Surrogate-model predictions

compound; symmetry; system; theory; result
rhombohedral perovskite lanthanum aluminate; -; C atom occupying a La lattice site complexed with an O-site vacancy; estimated HSE06; E_bind (positive if bound) for C_La⁻² + V_O⁰ ⇌ (C_La-V_O)⁻² 1.46 eV
wurtzite zinc oxide; P63mc; Hf atom occupying a Zn lattice site complexed with Na in an interstitial position; ML-estimated HSE06; E_bind (positive if bound) for Hf_Zn⁺² + Na_i⁺¹ + e⁻ ⇌ (Hf_Zn-Na_i)⁺² -0.96 eV